Machine-learning estimates, not calculations

{"formula": "orthorhombic perovskite SrRuO3(010) on top of cubic ScPt(110)", "xc": "estimated r2SCAN+rVV10", "interfacial work of separation [J m⁻²]": 4.3}
{"formula": "Cmcm Nb2B3(010) on Pmc21 AlGaN2(010) [wurtzite (10-10)]", "xc": "estimated r2SCAN+rVV10", "remark": "this method failed a lab check: work of separation", "interfacial work of separation [J m⁻²]": 2.9}
{"formula": "I4mm BaSrTi2O6(100) [perovskite (110)] on Fd-3m MgAl2O4(110)", "xc": "estimated r2SCAN+rVV10", "interfacial work of separation [J m⁻²]": 2.5}
{"formula": "P6/mmm SrAg5(0001) on Pnma Ni3B(010)", "xc": "estimated r2SCAN+rVV10", "interfacial work of separation [J m⁻²]": 2.8}
{"formula": "trigonal Ni2In3(10-10) on top of 413 MAX phase AlTi4N3(0001)", "xc": "estimated r2SCAN+rVV10", "interfacial work of separation [J m⁻²]": 4}
{"formula": "P63/mmc La(0001) on P63/mmc V2AlC(0001)", "xc": "estimated r2SCAN+rVV10", "interfacial work of separation [J m⁻²]": 3.1}
{"formula": "cubic HfW2(100) on top of hexagonal MgTe(11-20)", "xc": "estimated r2SCAN+rVV10", "remark": "this method failed a lab check: work of separation", "interfacial work of separation [J m⁻²]": 2.2}
{"formula": "tetragonal FePt(101) on top of tetragonal TiAl3(001)", "xc": "estimated r2SCAN+rVV10", "interfacial work of separation [J m⁻²]": 4.1}
{"formula": "hexagonal HfB2(0001) on top of rhombohedral Al2O3(0001)", "xc": "estimated r2SCAN+rVV10", "remark": "this method failed a lab check: work of separation", "interfacial work of separation [J m⁻²]": 1.8}
{"formula": "rhombohedral Ni3C(11-23) on top of hexagonal Nb3Te4(10-10)", "xc": "estimated r2SCAN+rVV10", "interfacial work of separation [J m⁻²]": 2}
{"formula": "P6/mmm YCo5(11-21) on P-3m1 Ta2C(0001)", "xc": "estimated r2SCAN+rVV10", "interfacial work of separation [J m⁻²]": 4.8}
{"formula": "monoclinic Cu2GeS3(010) on top of monoclinic ScNbO4(110)", "xc": "estimated r2SCAN+rVV10", "interfacial work of separation [J m⁻²]": 0.9}
{"formula": "hexagonal Cr2AlC(0001) on top of orthorhombic Sr2SnS4(100)", "xc": "estimated r2SCAN+rVV10", "remark": "this method failed a lab check: work of separation", "interfacial work of separation [J m⁻²]": 1.9}
{"formula": "orthorhombic Mo2C(010) on top of cubic Laves phase YPt2(111)", "xc": "estimated r2SCAN+rVV10", "interfacial work of separation [J m⁻²]": 3.8}
{"formula": "cubic AuZn(110) on top of α-V3S(100)", "xc": "estimated r2SCAN+rVV10", "interfacial work of separation [J m⁻²]": 2.7}
{"formula": "hexagonal InN(0001)A on top of rhombohedral Bi2Se3(0001)", "xc": "estimated r2SCAN+rVV10", "interfacial work of separation [J m⁻²]": 1}